Values estimated by a neural network for materials that may not exist (not simulated directly).

* Ga2 Ni1 Y2 (C2/m, No. 12): ML-r2SCAN meta-GGA product of resistivity and electron mean free path along the most favourable axis 13.8 ×10⁻¹⁶ Ω m²
* Cu3InAl (P21/m): ML-r2SCAN meta-GGA product of resistivity and electron mean free path along the most favourable axis 9.8 ×10⁻¹⁶ Ω m²
* Mg3Al3Zn5Cu4 (C2/m): ML-r2SCAN meta-GGA product of resistivity and electron mean free path along the most favourable axis 10.7 ×10⁻¹⁶ Ω m²
* PdScSe4 (Amm2): ML-r2SCAN+rVV10 product of resistivity and electron mean free path along the most favourable axis 13.9 ×10⁻¹⁶ Ω m²
* Ge1 In2 U1 (P4/mmm, No. 123): ML-r2SCAN meta-GGA product of resistivity and electron mean free path along the most favourable axis 14.0 ×10⁻¹⁶ Ω m²
* Al1 Pd9 Sb2 (P4/mmm, No. 123): ML-r2SCAN meta-GGA product of resistivity and electron mean free path along the most favourable axis 21.7 ×10⁻¹⁶ Ω m²
* Ca1 Ga2 Ir1 Ni1 (I4̄m2, No. 119): ML-r2SCAN meta-GGA product of resistivity and electron mean free path along the most favourable axis 12.1 ×10⁻¹⁶ Ω m²
* Ba1 Ho6 Sn7 Y8 (Fmmm, No. 69): ML-r2SCAN meta-GGA product of resistivity and electron mean free path along the most favourable axis 31.0 ×10⁻¹⁶ Ω m²
* HfAgSn2 (C2): ML-r2SCAN meta-GGA product of resistivity and electron mean free path along the most favourable axis 15.5 ×10⁻¹⁶ Ω m²
* Ba2 Ir17 (R3̄m, No. 166): ML-r2SCAN meta-GGA product of resistivity and electron mean free path along the most favourable axis 11.7 ×10⁻¹⁶ Ω m²
* Ge2As2Te5 (R3m): ML-r2SCAN meta-GGA product of resistivity and electron mean free path along the most favourable axis 241 ×10⁻¹⁶ Ω m²
* Ba2 In1 La2 Sc1 Zn2 (C2/m, No. 12): ML-r2SCAN meta-GGA product of resistivity and electron mean free path along the most favourable axis 28.1 ×10⁻¹⁶ Ω m²
* Co2 Cu1 Ge2 (Pnma, No. 62): ML-r2SCAN meta-GGA product of resistivity and electron mean free path along the most favourable axis 11.1 ×10⁻¹⁶ Ω m²
* CaAg9Au17 (Imm2): ML-r2SCAN meta-GGA product of resistivity and electron mean free path along the most favourable axis 13.7 ×10⁻¹⁶ Ω m²
* Ag2 Si2 Sr7 (Imm2, No. 44): ML-r2SCAN meta-GGA product of resistivity and electron mean free path along the most favourable axis 44.0 ×10⁻¹⁶ Ω m²
* C2 Ge2 Sc3 V1 (P3m1, No. 156): ML-r2SCAN meta-GGA product of resistivity and electron mean free path along the most favourable axis 14.4 ×10⁻¹⁶ Ω m²
* Ca2MgZn4Al3 (P-4m2): ML-r2SCAN meta-GGA product of resistivity and electron mean free path along the most favourable axis 11.3 ×10⁻¹⁶ Ω m²
* Ag1 Co1 Na1 Sc4 Sr4 (R3m, No. 160): ML-r2SCAN meta-GGA product of resistivity and electron mean free path along the most favourable axis 33.1 ×10⁻¹⁶ Ω m²
* Ba1 Ga1 Ni2 Sn1 (I4̄m2, No. 119): ML-r2SCAN meta-GGA product of resistivity and electron mean free path along the most favourable axis 10.5 ×10⁻¹⁶ Ω m²
* Ga1 Mn3 Sc2 (P6₃/mmc, No. 194): ML-r2SCAN meta-GGA product of resistivity and electron mean free path along the most favourable axis 21.9 ×10⁻¹⁶ Ω m²
* Ga3 Mg10 Pd3 (P6̄2m, No. 189): ML-r2SCAN meta-GGA product of resistivity and electron mean free path along the most favourable axis 16.9 ×10⁻¹⁶ Ω m²
* Ti3PdN (I4/mcm): ML-r2SCAN meta-GGA product of resistivity and electron mean free path along the most favourable axis 15.7 ×10⁻¹⁶ Ω m²
* Ni6ZnSb (R-3m): ML-r2SCAN meta-GGA product of resistivity and electron mean free path along the most favourable axis 10.9 ×10⁻¹⁶ Ω m²
* Ga1 Y1 (Cmcm, No. 63): ML-r2SCAN meta-GGA product of resistivity and electron mean free path along the most favourable axis 15.1 ×10⁻¹⁶ Ω m²
* Ag1 Ga1 Ni1 (Pnma, No. 62): ML-r2SCAN meta-GGA product of resistivity and electron mean free path along the most favourable axis 9.6 ×10⁻¹⁶ Ω m²
* B2 Cu5 Mg2 Si1 (P4/mbm, No. 127): ML-r2SCAN meta-GGA product of resistivity and electron mean free path along the most favourable axis 10.6 ×10⁻¹⁶ Ω m²
* As1 N1 Sb1 Sr4 (Cmcm, No. 63): ML-r2SCAN+rVV10 product of resistivity and electron mean free path along the most favourable axis 30.3 ×10⁻¹⁶ Ω m²
* La2CoAg8Pt (R3m): ML-r2SCAN meta-GGA product of resistivity and electron mean free path along the most favourable axis 20.7 ×10⁻¹⁶ Ω m²
* Ca2 Cu1 Ir3 Sc6 (P6̄m2, No. 187): ML-r2SCAN+rVV10 product of resistivity and electron mean free path along the most favourable axis 20.6 ×10⁻¹⁶ Ω m²
* Au12 Ir8 Pt5 Zr5 (P4mm, No. 99): ML-r2SCAN meta-GGA product of resistivity and electron mean free path along the most favourable axis 13.2 ×10⁻¹⁶ Ω m²
* Ru1 S8 Ti4 (C2/m, No. 12): ML-r2SCAN meta-GGA product of resistivity and electron mean free path along the most favourable axis 24.1 ×10⁻¹⁶ Ω m²
* Ca1 Ir2 P2 (P4/nmm, No. 129): ML-r2SCAN meta-GGA product of resistivity and electron mean free path along the most favourable axis 14.2 ×10⁻¹⁶ Ω m²